ML estimates for possibly hypothetical materials (not first-principles results).

At the ML-HSE06 with spin-orbit coupling where it matters, averaged at 300 K level, Ca3Al2P4 (space group C2/c) (carriers: holes) shows a mean hole mass in HSE06 of 0.40 mₑ. According to ML-r2SCAN meta-GGA, monoclinic KIn4S5Cl(301) surface (space group No. 11) has a surface energy of 0.34 J/m². According to ML-r²SCAN+rVV10, glassy (PbO)0.795(B2O3)0.205 (remark: a learned potential made the glass) has a density of 7.07 g/cm³. At the ML-r2SCAN meta-GGA level, glassy (GeO2)0.83(SiO2)0.17 (remark: a learned potential made the glass) shows a static dielectric constant of 5.24. At the ML-r²SCAN with hybrid band edges level, a film of amorphous Ta0.6La0.4O1.8P0.2 on silicon (remark: a learned potential made the glass; this method failed a lab check) shows an electron barrier of 1.45 eV. According to ML-r²SCAN+rVV10, a neutral vacant Ba site in hexagonal BaAgBi (space group No. 187) (μ_Ba at the Ba-rich limit) has a formation energy of 3.36 eV. At the ML-r²SCAN+rVV10 level, monoclinic Nd2Ag2Te3Se (space group No. 8) (T/K = 300) shows an isotopically pure lattice thermal conductivity of 0.93 W/(m K). According to ML-r2SCAN meta-GGA, a neutral vacant Cu site in rhombohedral Pu2Cu17 (space group No. 166) (μ_Cu at the Cu-rich limit) has a formation energy of 0.99 eV. According to ML-r²SCAN+rVV10, amorphous In35As23Se42 (remark: a learned potential made the glass) has a density of 5.56 g/cm³. According to ML-HSE06 hybrid DFT, Ga on the Nb site in trigonal calcium metaniobate (CaNb2O6) (space group No. 162) (remark: further charges may be stable) has a transition level above valence band (+1/0) of 1.04 eV. According to ML-r2SCAN meta-GGA, LaPdSn (space group P-62m) has a phonon-limited resistivity at 300 K of 47 μΩ cm. At the ML-r²SCAN+rVV10 level, bilayer CoI2 (remark: this method failed a lab check) shows a work of separation of 0.217 J/m². At the ML-r²SCAN+U level, NiCoTiO4 (space group Imma) (remark: without LO-TO splitting) shows a highest zone-center phonon of 702 cm⁻¹. At the ML model of a learned potential level, amorphous Se55Mg45 oxynitride with 40% N shows a density of 3.68 g/cm³. At the ML-r²SCAN+rVV10 level, tetragonal BaAu2O4 (112) covered by tetragonal MnPd (001) (remark: this method failed a lab check) shows a work of separation of 4.42 J/m². According to an ML model of a dielectric-dependent hybrid+SOC, the junction between potassium niobate and strontium zirconate, (001) orientation, at the in-plane lattice constant of GdScO3 (remark: this method failed a lab check) has an electron barrier from the first layer into the second of 2.54 eV.